A fitted model's guesses.

| Formula | Symmetry | Case | Method | Remark | Result |
|---|---|---|---|---|---|
| Ca2MgBi2 | Cccm | - | ML-HSE06 with spin-orbit coupling where it matters, averaged at 300 K, over all directions | - | direction-averaged hole mass from HSE06 0.245 mₑ |
| (1 0 0) Cu3 Fe2 O12 Sb2 Sr1 surface | Pn3̄ | - | ML-r²SCAN+U+rVV10 | - | E_vac − E_VBM 5.24 eV |
| In2 Ir2 La1 Y1 | P3̄m1 | - | ML-r2SCAN meta-GGA | - | plasma frequency ω_p 4.21 eV |
| (101̄0) Co4 Hg1 Y3 surface | R3̄m | - | ML-r2SCAN meta-GGA | - | surface formation energy 1.30 J m⁻² |
| cubic SnF₃ (111)/cubic Laves phase ScNi₂ (100) stack | - | - | ML-r²SCAN+rVV10 | this method failed a lab check | work of separation (WoS) 3.21 J m⁻² |
| Sr4SbAsO | I4mm | interstitial H, in the growth that favours it most | ML-r²SCAN+rVV10 with HSE06 band edges | further charges may be stable | energy of defect formation with the Fermi level at the gap centre 1.21 eV |
| H1 O6 Pa1 Ti2 | P3̄1m | - | ML-r2SCAN meta-GGA | - | estimated energy band gap 2.53 eV |
| (1 0 0) B1 Mn3 N1 surface | Pnma | - | ML-r2SCAN meta-GGA | - | work function 4.04 eV |
| tetragonal Ba₂ZnN₂ (001)/cubic Si (100) stack, coincidence cell 2 | - | - | ML-r²SCAN+rVV10 | this method failed a lab check | work of separation (WoS) 1.51 J m⁻² |
| Ac1 F2 La1 S1 Se1 | P6₃/m | calculated at 300 K | ML-r2SCAN meta-GGA | - | lattice thermal conductivity without isotope scattering 2.83 W/(m·K) |
| In₀.₈₇₅Al₀.₁₂₅P₀.₂₅Sb₀.₇₅/MgSe₁₋ₓTeₓ (x = 0.75) heterojunction, pseudomorphic on Hg₀.₅Cd₀.₅Te(001) | - | - | ML-HSE06 + spin-orbit coupling | this method failed a lab check | conduction band offset of MgSe₀.₂₅Te₀.₇₅ with respect to In₀.₈₇₅Al₀.₁₂₅P₀.₂₅Sb₀.₇₅ 1.16 eV |
| TaB in contact with CdS (0001̄) | - | - | ML-r²SCAN with HSE06 band edges | this method failed a lab check | n-type Schottky barrier height 0.40 eV |